Machine-learning estimates, not calculations

Zr₅Ge₃(101̄0) (P6₃/mcm) on Sc₅Si₃(101̄0) (P6₃/mcm)
functional: ML-estimated r2SCAN+rVV10
separation work: 4.18 J/m2

PtTe(0001) (R3̄m) on IrO₂(101) (P4₂/mnm)
functional: ML-estimated r2SCAN+rVV10
separation work: 0.87 J/m2

TbMg(100) (Pm3̄m) on Fe₃O₄(100) (Fd3̄m)
functional: ML-estimated r2SCAN+rVV10
separation work: 3.72 J/m2

SrZrO₃(001) (Pnma) on CuGaS₂(101) (I4̄2d)
functional: ML-estimated r2SCAN+rVV10
separation work: 1.04 J/m2

Al(111) (Fm3̄m) on MnF₂(110) (P4₂/mnm)
functional: ML-estimated r2SCAN+rVV10
remark: this method failed a lab check: work of separation
separation work: 0.86 J/m2

Mo₃Si(100) (Pm3̄n) on NbC(100) (Fm3̄m)
functional: ML-estimated r2SCAN+rVV10
separation work: 2.78 J/m2

Hf₃Si₂(110) (P4/mbm) on HfO₂(110) (Fm3̄m)
functional: ML-estimated r2SCAN+rVV10
remark: this method failed a lab check: work of separation
separation work: 2.56 J/m2

P4/mmm NbIr(100) on Pm-3m HfIr3(111)
functional: ML-estimated r2SCAN+rVV10
separation work: 4.98 J/m2

LaZn₅(101̄0) (P6/mmm) on TaB₂(0001) (P6/mmm)
functional: ML-estimated r2SCAN+rVV10
separation work: 3.57 J/m2

Ba₂ZrO₄(001) (I4/mmm) on SrSnO₃(010) (Pnma)
functional: ML-estimated r2SCAN+rVV10
separation work: 2.8 J/m2

P63/mmc Os(0001) on F-43m GaAs(100)
functional: ML-estimated r2SCAN+rVV10
remark: this method failed a lab check: work of separation
separation work: 3.05 J/m2

Si(110) (Fd3̄m) on Ca₃GeO(121) (Imma)
functional: ML-estimated r2SCAN+rVV10
separation work: 1.89 J/m2

V₃Sb(111) (Pm3̄n) on Ti₃InN(111) (Pm3̄m)
functional: ML-estimated r2SCAN+rVV10
separation work: 3.59 J/m2

P213 RhSi(110) on I4/mcm Mo2B(101)
functional: ML-estimated r2SCAN+rVV10
separation work: 4.57 J/m2

C2/c Ba2ZnO3(001) on P4/nmm PrOCl(001)
functional: ML-estimated r2SCAN+rVV10
separation work: 0.54 J/m2

NbGa₃(001) (I4/mmm) on BaMoO₄(001) (I4₁/a)
functional: ML-estimated r2SCAN+rVV10
remark: this method failed a lab check: work of separation
separation work: 1.22 J/m2

Ti(0001) on Ta3N5(110) (pseudobrookite structure)
functional: ML-estimated r2SCAN+rVV10
remark: this method failed its lab check
ideal work of separation (W_sep): 4.07 J/m2

MoN(112̄0) (P6₃mc) on SnWO₄(010) (Pnna)
functional: ML-estimated r2SCAN+rVV10
remark: this method failed a lab check: work of separation
separation work: 1.29 J/m2

LiZn(100) (Fd3̄m) on ThSe(100) (Fm3̄m)
functional: ML-estimated r2SCAN+rVV10
separation work: 1.13 J/m2

CuPd(110)/MgO(110) (rock salt type)
functional: ML-estimated r2SCAN+rVV10
remark: this method failed a lab check: a work of adhesion's change between two substrates
ideal work of separation (W_sep): 2.01 J/m2

I4/m Hf5Te4(100) on Pn-3m SiC2N4(110)
functional: ML-estimated r2SCAN+rVV10
remark: this method failed a lab check: work of separation
separation work: 0.81 J/m2

YCu₅(101̄0) (P6/mmm) on Al(111) (Fm3̄m)
functional: ML-estimated r2SCAN+rVV10
separation work: 2.48 J/m2

Ta₅Ge₃(110) (I4/mcm) on TiGe₂(001) (Fddd)
functional: ML-estimated r2SCAN+rVV10
separation work: 3.8 J/m2

P4/mmm TiAl(110) on R-3m NaHoS2(0001)
functional: ML-estimated r2SCAN+rVV10
remark: this method failed a lab check: work of separation
separation work: 0.71 J/m2